Provenance: each value below was estimated by a machine-learned model emulating the named method, and none was calculated or measured. Some random noise has been added.

Q: What is the ML-r2SCAN segregation energy per atom (most stable interface position minus a position inside the semiconductor) for Sc2Pt on Si(110) with substitutional Al on the Si site at the interface (remark: an idealized interface)? A: -1.2 eV.
Going by ML-r2SCAN, the best-site segregation energy for Sb substituting for Si at the interface between Y2Au and SiGe(001) (remark: an idealized interface) should be -1.09 eV.
ML-r2SCAN puts the bulk-to-interface transfer energy (dopant energy at the best interface site minus that in the semiconductor) for one Hf atom in an interstitial position sitting between the Mo film and the Si(001) surface (remark: an idealized interface) at -2.2 eV.
Property: best-site segregation energy; system: N substituting for Ge at the boundary between Ge(111) and a film of Be (hcp) (remark: an idealized interface); ML-r2SCAN value: about -1.71 eV.
The ML-r2SCAN prediction for the interfacial segregation energy of Ni at an interstitial site located at the Si(001)/RuZn3 boundary (remark: an idealized interface) is -1.8 eV.
For H at an interstitial site at the plane of contact between Ni (fcc) and Si(001) (remark: an idealized interface), the energy of segregation (dopant at the optimal interface site minus dopant in the semiconductor) expected from ML-r2SCAN is -1.4 eV.
For interstitial Cl at the junction of Sb and SiGe(110) (remark: an idealized interface), ML-r2SCAN gives the segregation energy (minimum dopant energy over interface sites minus its energy within the semiconductor) as -3.2 eV.
ML-r2SCAN predicts the solute segregation energy (energy with the dopant at its preferred interface site less that with it in the semiconductor) for a single C interstitial at the boundary between Si(110) and a film of MoNi3 (remark: an idealized interface) to be -1.69 eV.
The entry for the F interstitial located at the Si(110)/YAu (relaxed from COD 1510318) boundary (remark: an idealized interface) records the ML-r2SCAN segregation energy (minimum dopant energy over interface sites minus its energy within the semiconductor) as about -2.1 eV.
